CuRh2Zr in Fm-3m, cubic was studied in ML-DFT (r2SCAN), where its plasma frequency equals 4.32 eV.